Machine-learned estimates follow: all values approximate what the named method would give, and none is a calculation or measurement. Some random noise has been added.

The relaxed separation work (lower of the values for leaving the impurity on the film or on the substrate) that ML-DFT (r2SCAN) assigns to Cr(110) deposited over 0.56 ML of boron on Ta$_2$C(0001) (remark: not checked against measurements) is 6.0 J/m2.
This section concerns Al$_3$Sc(111) on C49-structured TiSi$_2$(111) with nitrogen at an areal density of 10.7 nm^-2 trapped beneath the film (remark: this method has passed no lab check, and failed one on pairs that react), whose relaxed separation work (lower of the values for leaving the impurity on the film or on the substrate) in ML-r²SCAN+rVV10 is 1.4 J/m2.
Entry for RuAl(110)/YOF(0001) with 1.4e15 atoms/cm² of nitrogen between film and substrate (remark: this method failed a lab check: a work of adhesion's change between two substrates): ML-r²SCAN+rVV10 film-substrate work of separation (including relaxation, with the impurity remaining on the surface where it is more stable) = 0.4 J/m2.
According to ML-r²SCAN+rVV10, the relaxed separation work (lower of the values for leaving the impurity on the film or on the substrate) for an overlayer of Ru(0001) on Zr-terminated ZrB$_2$(0001) with 0.38 ML of phosphorus at the buried interface (remark: this method has passed no lab check, and failed one on pairs that react) equals 3.62 J/m2.
The value we adopt for the ML-DFT (r2SCAN) relaxed separation work (lower of the values for leaving the impurity on the film or on the substrate) of MgO(110) coated with Cr(110), with hydrogen at a coverage of 1/2 ML at the boundary (remark: not checked against measurements) is 1.50 J/m2.
According to ML-DFT (r2SCAN), the relaxed work of separation for the Ru(0001)/PdCoO$_2$(01$\bar{1}$2) stack with 7.3 atoms of sulfur per square nanometre between the layers (remark: not checked against measurements) equals 0.4 J/m2.
In the ML-r²SCAN+rVV10 description of the Cu(111)/WO$_3$(010) interface after the addition of 1.1e15 chlorine atoms per square centimetre (remark: this method failed a lab check: a work of adhesion's change between two substrates), the relaxed work of adhesion is about 0.41 J/m2.
For a system consisting of La(111) on TaB(111) with a sheet density of 9.8e14 fluorine atoms per cm² trapped beneath the film (remark: this method has passed no lab check, and failed one on pairs that react), the ML-r²SCAN+rVV10 interfacial work of separation (both surfaces relaxed, impurity retained by the one that binds it more strongly) is 2.21 J/m2.
ML-r²SCAN+rVV10 | an interface holding fluorine at a dose of 7.2e14 cm^-2 between Os(0001) and RuSi(110) (remark: this method has passed no lab check, and failed one on pairs that react) | interfacial work of separation | 0.9 J/m2
Q: What is the ML-r²SCAN+rVV10 relaxed work of separation for the Ni(111)/AlN(10$\bar{1}$0) stack with nitrogen at a dose of 2.4e14 cm^-2 between the layers (remark: this method failed its lab check)? A: 2.08 J/m2.
For a system consisting of the Ta(110)/ZrN(001) junction incorporating 6.7 chromium atoms per square nanometre (remark: this method has passed no lab check, and failed one on pairs that react), the ML-r²SCAN+rVV10 work of separation after relaxation is 4.2 J/m2.
Our ML-r²SCAN+rVV10 estimate of the work of adhesion (energy per area to part the interface into relaxed surfaces, leaving the impurity where the energy is lower) for the Ga(010)/Nb$_2$O$_5$(111) junction incorporating 1.2e15 fluorine atoms per square centimetre (remark: this method failed a lab check: a work of adhesion's change between two substrates) is about 0.9 J/m2.
In this work, the relaxed adhesion energy (work per area to split the interface, minimized over which surface keeps the impurity) for PtSi(111) covered first with an amount of oxygen equivalent to 0.36 ML and then with Sn(100) (remark: this method has passed no lab check, and failed one on pairs that react) at the ML-r²SCAN+rVV10 level is 1.6 J/m2.
Note on the W(110)/Hf-terminated HfB$_2$(0001) stack with 7.1e14 oxygen atoms per square centimetre between the layers (remark: not checked against measurements): relaxed work of separation (cost per unit area of detaching the film, with the impurity on the more favourable face) with ML-DFT (r2SCAN) is 2.3 J/m2.
For MgO(001) coated with CoAl(110), with 1/3 ML of boron at the boundary (remark: not checked against measurements), ML-DFT (r2SCAN) gives the work of separation after relaxation as about 1.32 J/m2.
